Estimates for ideal, clean interfaces

{"formula": "Ta2N(0001)/TaN(10-10) [P-62m] junction", "xc": "surrogate r2SCAN+rVV10", "interface separation energy [J m⁻²]": 6.21}
{"formula": "P63/mmc AlTi4N3(0001) on R-3m GaGeTe(0001)", "xc": "surrogate r2SCAN+rVV10", "remark": "this method failed a lab check: work of separation", "interface separation energy [J m⁻²]": 1.53}
{"formula": "BP(110)/KCl(110) junction", "xc": "surrogate r2SCAN+rVV10", "interface separation energy [J m⁻²]": 0.42}
{"formula": "Fm-3m ThN(100) on P63/mmc SrCuAs(10-10)", "xc": "surrogate r2SCAN+rVV10", "remark": "this method failed a lab check: work of separation", "interface separation energy [J m⁻²]": 1.41}
{"formula": "MgAl2Se4(0001)/PbTe(100) junction", "xc": "surrogate r2SCAN+rVV10", "interface separation energy [J m⁻²]": 0.26}
{"formula": "R-3m BaGeF6(01-12) on P-4m2 AlGaAs2(100) [zincblende (110)]", "xc": "surrogate r2SCAN+rVV10", "interface separation energy [J m⁻²]": 0.6}
{"formula": "Ti6Ge5(110)/tetragonal HfO2(100) junction", "xc": "surrogate r2SCAN+rVV10", "remark": "this method failed a lab check: work of separation", "interface separation energy [J m⁻²]": 1.54}
{"formula": "TbHg(110)/NiTiO3(10-11) junction", "xc": "surrogate r2SCAN+rVV10", "remark": "this method failed a lab check: work of separation", "interface separation energy [J m⁻²]": 2.36}
{"formula": "NbAs2(001)/La2O2Te(101) junction", "xc": "surrogate r2SCAN+rVV10", "remark": "this method failed a lab check: work of separation", "interface separation energy [J m⁻²]": 0.86}
{"formula": "CaMg2N2(0001)/LiCl(100) junction", "xc": "surrogate r2SCAN+rVV10", "interface separation energy [J m⁻²]": 0.36}
{"formula": "Si(111)/Sm2O2S(0001) junction", "xc": "surrogate r2SCAN+rVV10", "interface separation energy [J m⁻²]": 1.72}
{"formula": "Nb2B3(010)/TaRu(111) junction", "xc": "surrogate r2SCAN+rVV10", "interface separation energy [J m⁻²]": 4.4}
{"formula": "Fm-3m AcH2(110) on F-43m AlSb(110)", "xc": "surrogate r2SCAN+rVV10", "remark": "this method failed a lab check: work of separation", "interface separation energy [J m⁻²]": 1.53}
{"formula": "BiPO4(0001)/Rb2TeCl6(111) junction", "xc": "surrogate r2SCAN+rVV10", "interface separation energy [J m⁻²]": 0.36}
{"formula": "trigonal SiO2(01-11)/trigonal GeO2(01-11) junction", "xc": "surrogate r2SCAN+rVV10", "interface separation energy [J m⁻²]": 2.82}
{"formula": "Ir(111)/ErMg(110) junction", "xc": "surrogate r2SCAN+rVV10", "interface separation energy [J m⁻²]": 4.43}
{"formula": "TbHg(100)/Ga(001) junction", "xc": "surrogate r2SCAN+rVV10", "interface separation energy [J m⁻²]": 2.42}
{"formula": "Sn(100)/MoC(10−11) interface", "xc": "surrogate r2SCAN+rVV10", "remark": "this method has passed no lab check, and failed one on pairs that react", "work of interfacial separation per unit area [J m⁻²]": 2.47}
{"formula": "Sn(100) on MoSi2(101) (molybdenum disilicide structure)", "xc": "surrogate r2SCAN+rVV10", "remark": "this method has passed no lab check, and failed one on pairs that react", "work of interfacial separation per unit area [J m⁻²]": 1.67}
{"formula": "hexagonal La(0001)/Y3TaO7(110) junction", "xc": "surrogate r2SCAN+rVV10", "remark": "this method failed a lab check: work of separation", "interface separation energy [J m⁻²]": 1.84}
{"formula": "VRh3(100)/CaMoO4(001) junction", "xc": "surrogate r2SCAN+rVV10", "remark": "this method failed a lab check: work of separation", "interface separation energy [J m⁻²]": 2.14}
{"formula": "Ta(100)/MgTi2O5(110) junction", "xc": "surrogate r2SCAN+rVV10", "remark": "this method failed a lab check: work of separation", "interface separation energy [J m⁻²]": 2.31}
{"formula": "V3Sn(110)/LaH2(111) junction", "xc": "surrogate r2SCAN+rVV10", "interface separation energy [J m⁻²]": 2.37}
{"formula": "P-4m2 InGaP2(100) [zincblende (110)] on Cmcm Sr2Ta2O7(010)", "xc": "surrogate r2SCAN+rVV10", "interface separation energy [J m⁻²]": 0.85}
{"formula": "δ-NbN(100)/NiSb(10-10) junction", "xc": "surrogate r2SCAN+rVV10", "interface separation energy [J m⁻²]": 1.27}
{"formula": "I4/mmm TiAl3(112) on P4/mmm NbIr(101)", "xc": "surrogate r2SCAN+rVV10", "interface separation energy [J m⁻²]": 4.33}
{"formula": "P21/m Pt6Si5(001) on P6/mmm TaB2(0001)", "xc": "surrogate r2SCAN+rVV10", "interface separation energy [J m⁻²]": 4.4}
{"formula": "Ga2AsP(001) [zincblende (100)]/AgCuS(010) junction", "xc": "surrogate r2SCAN+rVV10", "interface separation energy [J m⁻²]": 1.19}
{"formula": "hexagonal GaN(10-10)/Na3Sb(0001) junction", "xc": "surrogate r2SCAN+rVV10", "interface separation energy [J m⁻²]": 0.93}
{"formula": "P6/mmm ScB2(0001) on Cmmm BiTi8O7(010)", "xc": "surrogate r2SCAN+rVV10", "interface separation energy [J m⁻²]": 3.67}
{"formula": "InP(111)B/hexagonal CdS(0001)B junction", "xc": "surrogate r2SCAN+rVV10", "interface separation energy [J m⁻²]": 1.07}
{"formula": "Sr2GeSe4(010)/cubic GeTe(110) junction", "xc": "surrogate r2SCAN+rVV10", "interface separation energy [J m⁻²]": 0.48}